ML-r2SCAN predicts that SrPdPt2O6 (Cmmm) has a hole mass of 1.4 m_e.
ML-r²SCAN+rVV10 gives C₁₀H₃Cl₆NO (P2₁/m) a hole mass of 5 m_e.
ML-r²SCAN+rVV10 gives Au₆Bi₂K₆Na₃P₃ (I4/mmm) a hole mass of 0.6 m_e.
ML-r2SCAN predicts that La2N2S (C2/c) has a hole mass of 0.9 m_e.
ML-r²SCAN, averaged at 300 K, over all directions predicts that AgScOS (P21/c) has a mean hole mass of 1.0 mₑ.
ML-r2SCAN gives AlAs₂FeO₈ (C2/m) a hole mass of 2.7 m_e.
ML-r²SCAN+rVV10 gives Na2Sc2HfSe6 (C2/m) a hole mass of 0.5 m_e.
ML-r2SCAN gives O₉Os₂Sr₃Zn (P-3m1) a hole mass of 2.4 m_e.
ML-r²SCAN+rVV10 predicts that Nb6TeI9 (P-1) has a hole mass of 6 m_e.
ML-r2SCAN predicts that Al₂₂GaGdGe₆O₄₈ (P1) has a hole mass of 10 m_e.
ML-r2SCAN gives K₃NbMo₃O₁₃·2H₂O (C2/m) a hole mass of 15 m_e.
ML-r2SCAN predicts that Al₂O₄Pb (Cm) has a hole mass of 2.4 m_e.
ML-r2SCAN gives Ba₂F₆OSn (P2₁2₁2) a hole mass of 11 m_e.
ML-r²SCAN+rVV10 gives C₈H₄N₄O₂Pb (C222₁) a hole mass of 4 m_e.
an ML model of a calculation of effective masses (r²SCAN on HSE06's structure, without spin-orbit coupling) predicts that ClMoO₄Sm (C2/m) has a mean hole mass of 1.8 mₑ.
ML-r²SCAN+rVV10 gives F₉H₂I₃In₃Sc (P2₁) a hole mass of 1.4 m_e.
ML-r²SCAN+rVV10 gives Cl₃Yb (C2/m) a hole mass of 4 m_e.
ML-r²SCAN+rVV10 gives C₉H₁₃As (P-1) a hole mass of 5 m_e.
ML-r2SCAN gives AuO₄Ta (P-6) a hole mass of 2.7 m_e.
ML-r2SCAN gives B₂F₁₀HNd (P2₁/m) a hole mass of 11 m_e.
ML-r2SCAN gives As₂O₇Si (P2₁/c) a hole mass of 7 m_e.
ML-r2SCAN predicts that BiInS₂Se (Pnma) has a hole mass of 1.5 m_e.
ML-r2SCAN predicts that Cu₇S₃₇Sr₈Y₇Zn₁₅ (C2) has a hole mass of 2.3 m_e.
ML-r²SCAN+rVV10 gives I₄N₃O₃YZr₄ (Pmm2) a hole mass of 0.6 m_e.